Ru8Y3Zn (No. 160)
functional: ML-r2SCAN
real part ε1 of the complex permittivity for 633 nm light: -18.0

O2Pr2S (No. 194)
functional: ML-r2SCAN
intensity of the strongest infrared line: 2243 km/mol

Al2Fe3Pd (No. 141)
functional: ML-r2SCAN
elastic stiffness constant C13: 130 GPa

Ag3P (No. 62)
functional: ML-r2SCAN
bulk modulus under hydrostatic loading: 92 GPa

Mg8In7Ni2BiRh14 (Fddd)
functional: ML-r2SCAN
ε″ (interband, 0.75 eV): 37.8

ReSi3Ta4 (No. 140)
functional: ML-r2SCAN
ρ0λ along the best axis: 19.2 ×10⁻¹⁶ Ω m²

B7Tl4S4 (C2/m)
functional: ML-r2SCAN
estimated SOC-corrected band gap: 0.03 eV

Sc10Te3S3 (C2/c)
functional: ML-r2SCAN+rVV10
E_coh (SOC): 4.90 eV per atom

CuO6Ta2 (No. 47), at 300 K
functional: ML-r2SCAN
median free path ℓ of the phonons that carry heat: 30.8 nm

Mg2Ir2Si2B (P-6m2)
functional: ML-r2SCAN
ρλ: 17.8 ×10⁻¹⁶ Ω m²

H13NO7P (No. 2)
functional: ML-r2SCAN+rVV10
cohesive energy: 3.83 eV per atom

OTe3Zn4 (No. 215)
functional: ML-r2SCAN + SOC
r²SCAN energy gap with spin-orbit interaction: 0.11 eV

BaCa2Ge2O7 (I4/mmm)
functional: ML-r2SCAN
band center of the strongest IR absorption: 272 cm^-1

Sc2Ti3Fe (Cmcm)
functional: ML-r2SCAN
mean sound speed: 3.32 km/s

AsCNi3 (No. 63)
functional: ML-r2SCAN
ρλ: 13.8 ×10⁻¹⁶ Ω m²

GaMn3Ru3Si5 (No. 83)
functional: ML-r2SCAN
reflectance at the local minimum of the reflection spectrum: 43.9 %

Ca2CdTe3 (No. 9)
functional: ML-r2SCAN+rVV10
E_coh (SOC): 3.32 eV per atom

B2BiFO4 (No. 145), N_{O}
functional: ML-DD-RSH-CAM
remark: further charges may be stable
(0/1+) level's depth below the conduction band minimum: 5.85 eV

C13H10CdFSnO5 (P-1)
functional: ML-r2SCAN+rVV10 shifted to the HSE06 gap
α at 589 nm (direct transitions only): 0.0 per μm

NbRu2Sc (No. 216)
functional: ML-r2SCAN
B/G ratio: 2.10

GaPd2Pt (No. 123)
functional: ML-r2SCAN
vt: 2.04 km/s

Nb4IrGa5 (P4/mmm)
functional: ML-r2SCAN
volume-normalised absorption cross-section of a small spherical particle in water over 400–700 nm: 14.4 μm²/μm³

BBa2FN2 (No. 62)
functional: ML-r2SCAN+rVV10
E-modulus: 47.3 GPa

Cu6Ga8O24ThZr (No. 156)
functional: ML-r2SCAN+U
fraction of daylight transmitted by a 10-nm-thick film: 78.2 %

Na2O6Rh2Sn (No. 12), (010) facet
functional: ML-r2SCAN
energy of occupied surface states above the valence band maximum: 0.428 eV

Sr5Cu5Ag3Pd5Pt2 (R3m)
functional: ML-r2SCAN
average interband dielectric loss factor ε″ over the 800–2500 nm band: 32.7

cubic InP (110)/monoclinic AlNbO4 (001) heterojunction
functional: ML-r2SCAN+rVV10 with HSE06 band edges
ΔEc (InP relative to AlNbO4): -0.72 eV

Ta2WHf6 (C2/m)
functional: ML-r2SCAN
longitudinal wave velocity: 3.85 km/s

CoNb5O12 (No. 1)
functional: ML-r2SCAN+U shifted to the HSE06 gap
long-wavelength birefringence: 0.41

GaHfRuSc (No. 99)
functional: ML-r2SCAN
unscreened free-carrier plasma energy ħω_p: 3.04 eV

PtPbSe4 (P2/m)
functional: ML-r2SCAN+rVV10 shifted to the HSE06 gap
Δn at 589 nm: 0.82

BaSSb (No. 8)
functional: ML-r2SCAN+rVV10 and r2SCAN
longitudinal piezoelectric g constant maximised over direction: 51 mV m/N